Surrogate-model predictions

## Fm-3m ThSe(100) on Pa-3 PdAs2(100)
ML-estimated r2SCAN+rVV10 results
work of separation (WoS): 2.3 J/m²

## cubic ZrB12(110)/orthorhombic In4Te3(010) interface
ML-estimated r2SCAN+rVV10 results
remark: this method failed a lab check: work of separation
work of separation (WoS): 0.9 J/m²

## delafossite PtCoO2(0001)/hexagonal LaSeF(0001) interface
ML-estimated r2SCAN+rVV10 results
remark: this method failed a lab check: work of separation
work of separation (WoS): 1.5 J/m²

## Pa-3 CuS2(100) on Pa-3 PdAs2(110)
ML-estimated r2SCAN+rVV10 results
work of separation (WoS): 0.9 J/m²

## Pb(001)/B-terminated aluminium diboride-type HfB2(0001) interface
ML-estimated r2SCAN+rVV10 results
remark: this method has passed no lab check, and failed one on pairs that react
interfacial cleavage energy: 2 J/m²

## cubic MgPd(100)/α-Ti3SiC2(10-12) interface
ML-estimated r2SCAN+rVV10 results
work of separation (WoS): 3.3 J/m²

## cubic LaRu2(100)/L12 ThRh3(110) interface
ML-estimated r2SCAN+rVV10 results
work of separation (WoS): 3.9 J/m²

## hexagonal LaGa2(10-12)/hexagonal TaB2(10-11) interface
ML-estimated r2SCAN+rVV10 results
work of separation (WoS): 2 J/m²

## body-centered cubic K(111)/wurtzite-kesterite Ag2ZnSiS4(010) interface
ML-estimated r2SCAN+rVV10 results
remark: this method failed a lab check: work of separation
work of separation (WoS): 0.8 J/m²

## orthorhombic MgB4(100)/rhombohedral Bi4Te3(10-14) interface
ML-estimated r2SCAN+rVV10 results
work of separation (WoS): 0.7 J/m²

## C2221 Y3TaO7(010) on Pbca HfO2(010)
ML-estimated r2SCAN+rVV10 results
work of separation (WoS): 2.1 J/m²

## rhombohedral perovskite LaCuO3(01-12)/orthorhombic CoGe2(111) interface
ML-estimated r2SCAN+rVV10 results
work of separation (WoS): 3.1 J/m²

## cubic TbHg(111)/rhombohedral CaCO3(0001) interface
ML-estimated r2SCAN+rVV10 results
remark: this method failed a lab check: work of separation
work of separation (WoS): 1.3 J/m²

## cubic HgF2(110)/rhombohedral NaLuS2(10-14) interface
ML-estimated r2SCAN+rVV10 results
work of separation (WoS): 1.5 J/m²

## cubic LaSe(100)/cubic NaF(100) interface
ML-estimated r2SCAN+rVV10 results
remark: this method failed a lab check: work of separation
work of separation (WoS): 0.4 J/m²

## tetragonal InGaSb2(100) [zincblende (110)]/rhombohedral Ba2PCl(10-14) interface
ML-estimated r2SCAN+rVV10 results
work of separation (WoS): 0.7 J/m²

## Fm-3m LaMg3(110) on Pbcn MgTe2O5(001)
ML-estimated r2SCAN+rVV10 results
remark: this method failed a lab check: work of separation
work of separation (WoS): 3.6 J/m²

## hexagonal close-packed Lu(0001)/L12 Ni3Si(111) interface
ML-estimated r2SCAN+rVV10 results
work of separation (WoS): 4 J/m²

## cubic FeNi3(111)/CrSi2-type NbGe2(0001) interface
ML-estimated r2SCAN+rVV10 results
work of separation (WoS): 3.9 J/m²

## hexagonal Ta3AlC2(0001)/cubic PbF2(111) interface
ML-estimated r2SCAN+rVV10 results
remark: this method failed a lab check: work of separation
work of separation (WoS): 1.6 J/m²

## P-3m1 SrZn2P2(0001) on Fddd RuGa2(001)
ML-estimated r2SCAN+rVV10 results
work of separation (WoS): 1.6 J/m²

## cubic TiN(100)/cubic PdCu3(100) interface
ML-estimated r2SCAN+rVV10 results
work of separation (WoS): 2 J/m²

## body-centered tetragonal Pa(101)/tetragonal Pt2Si(100) interface
ML-estimated r2SCAN+rVV10 results
work of separation (WoS): 4.5 J/m²

## CaF2-type NiSi2(110)/tetragonal VNi3(101) interface
ML-estimated r2SCAN+rVV10 results
work of separation (WoS): 4.2 J/m²